Estimated by a model fitted to DFT

Crystal & Space group & Case & Functional & Remark & Result \\
\hline
monoclinic HfO$_2$ & P2$_1$/c & tin–nitrogen complex ($\mathrm{Sn_{Hf}}$–$\mathrm{N_{O}}$) & ML-estimated hybrid DFT (HSE06) & shallow levels aren't counted & (-/3-) defect level above the top of the valence band 4.99 eV \\
α-Al$_2$O$_3$ & - & nickel–chlorine complex ($\mathrm{Ni_{i}}$–$\mathrm{Cl_{i}}$) & ML-hybrid DFT (HSE06) & shallow levels aren't counted & (4+/3+) defect level above the top of the valence band 0.25 eV \\